Learned estimates of DFT results for known or invented materials.

[ML-r2SCAN] MgRhAgIn in F-43m: intraband plasma frequency = 6.94 eV
[ML-HSE06] LiSrTa2O6(OH) in Ama2: electronic dielectric constant = 3.86
[ML-r²SCAN+rVV10] bismuth in R-3m, dilute limit of Zn doping: solution enthalpy referenced to the pure solute element = 0.89 eV
[ML-r²SCAN+rVV10] Eu2TeS in Pm: compression modulus = 45.0 GPa
[ML-r²SCAN+U] LuBi2O4Cl in P4/mmm: compression modulus = 82 GPa
[ML-r²SCAN+rVV10 with HSE06 band edges] fcc Co (110) deposited on cubic Li2Te (110), coincidence cell 3 (remark: this method failed a lab check): n-type barrier height = 1.00 eV
[ML-r²SCAN+rVV10 with HSE06 band edges] NaNdS2 in R-3m, Br on S's site (remark: further charges may be stable; 4f levels left out): ε(0/+) − Ev = 2.95 eV
[ML-r2SCAN] Rb2PtGeTe4 in I4/mcm: conduction-band effective mass = 0.41 m0
[ML-r²SCAN+rVV10] P63/mmc Co(10-10) on I41/amd WB(001) (remark: this method failed a lab check): work of separation = 4.46 J m-2
[ML-r2SCAN] AlSi2AsRu2 in Cmce: estimated electronic band gap = 0.27 eV
[ML-r2SCAN] Hf9Zn18Fe8Co4 in I-43m: intraband plasma frequency = 1.91 eV
[ML-r2SCAN] La8SiO3S3 in R-3m: compression modulus = 74 GPa
[ML-r2SCAN] Sm2YC2 in P-3m1: G-modulus = 24.0 GPa
[ML-r2SCAN] LaCoCuP2 (001) surface in I-4m2: work function φ = 1.94 eV
[ML-r2SCAN] TiGeSi in Fdd2, (010) surface: work function φ = 4.03 eV
[ML-r²SCAN+rVV10 with HSE06 band edges] hexagonal NbSe2 (0001) deposited on cubic La2Hf2O7 (110) (remark: this method failed a lab check): n-type barrier height = 4.44 eV